Properties predicted by machine learning for known or invented materials (not first-principles results):

Crystal, Space group, System, Theory, Remark, Result
YAl(BO3)2, R-3, -, ML-hybrid DFT (HSE06), -, formation enthalpy -3.07 eV atom⁻¹
Cu3SiO5, Cmmm, interstitial O, ML-hybrid DFT (HSE06), further charges may be stable, (+1/0) thermodynamic transition level above the valence band edge 0.65 eV